Neural-network predictions for materials that may not exist:

[ML-r2SCAN+U] LaNiFeSnO6 in Pc (remark: without LO-TO splitting): highest zone-center phonon = 675 cm⁻¹
[ML-r2SCAN+rVV10] Mg3GeI8 in R-3m, no. 166: hole mass = 1.33 m_e
[ML-RPBE] (10-11) CaRuIrP2 surface in P3221, no. 154: adsorption energy of O by RPBE = -0.31 eV
[ML-r²SCAN] Ag2ZnP2O7 in R3m, no. 160: shear modulus = 20.5 GPa
[ML-r2SCAN+rVV10 with HSE06 band edges] Fm-3m CdF2(110) grown on P42/mnm TiS2(110): valence offset (film less substrate) = -3.40 eV
[ML-r²SCAN] Si(001) covered by Be5Au: interface energy = 1.10 J/m²
[ML-r2SCAN+rVV10] BaCaPCl in R3m (remark: without LO-TO splitting): highest zone-center phonon = 264 cm⁻¹
[ML-r²SCAN] PbBi5O7(NO3)4F in P1, no. 1: predicted band gap = 1.88 eV
[an ML model of a dielectric-dependent hybrid + spin-orbit coupling] β-Al0.25Ga1.75O3/β-Ga2O3 on β-AlIn0.25Ga0.75O3(−201) (remark: this method failed a lab check): hole barrier from the first layer into the second = -0.03 eV
[ML-r2SCAN+rVV10] two-layer Ga2Ge4S11 slab (remark: this method failed a lab check): work of separation = 0.264 J/m²
[ML-r2SCAN with HSE06 band edges] diamond(110) covered by YPt3 (remark: this method failed a lab check): electron barrier = 4.14 eV
[ML-HSE] TeS2 in P41212, Ba on Te's site (remark: further charges may be stable): transition level above valence band (+1/0) = 0.52 eV
[ML-r2SCAN+rVV10] bilayer CuC3NH4Br (remark: this method failed a lab check): work of separation = 0.231 J/m²
[an ML model of a dielectric-dependent hybrid + spin-orbit coupling] interface of SrZrO3 with PbSnO3, pseudomorphic on BiAl0.5Lu0.5O3(001) (remark: this method failed a lab check): electron barrier from the first layer into the second = -1.77 eV
[ML-r²SCAN] Cu3B7O13I in F-43c: electron effective mass = 19.0 electron masses
[ML-r²SCAN] YBi2AlO6 in R3: bulk modulus = 89 GPa
[an ML model of a dielectric-dependent hybrid + spin-orbit coupling] interface of β-Al1.25In0.5Ga0.25O3 with β-Al0.75In0.5Ga0.75O3, pseudomorphic on β-Ga2O3(−201) (remark: this method failed a lab check): hole barrier from the first layer into the second = -0.20 eV
[ML-r2SCAN+rVV10] a-(La2O3)0.351(MgO)0.338(HfO2)0.162(ZrO2)0.149 (remark: a learned potential made the glass): formation energy = -3.54 eV/atom
[ML-r²SCAN] (010) Mg3GaN3 surface in Cc, no. 9: ionization energy = 4.22 eV
[ML-r²SCAN] Ti8C5 in R-3m, no. 166, neutral missing carbon atom, at the C-rich extreme: formation energy = 2.35 eV
[ML-r²SCAN] ScPdSi in P-62m, no. 189, Si–Pd antisite pair, charge: 0: energy to exchange two nearby atoms = 1.38 eV
[ML-r2SCAN+rVV10 with HSE06 band edges] P-62m CaAgP(10-10) grown on R-3m NaLuS2(0001): valence offset (film less substrate) = 2.98 eV
[ML-HSE] a-Ga28Se57S15 (remark: a learned potential made the glass): predicted gap without tail states = 2.12 eV
[ML-DD-r2SCANH with spin-orbit coupling] Na2MgOF2 in Cmc21: predicted band gap = 7.49 eV